Machine-learning estimates for real and hypothetical materials

When Na2GeSe4 in C2/m (at 300 K) is calculated with ML-r2SCAN+rVV10, the κ_lat without phonon-isotope scattering is 0.87 W m-1 K-1.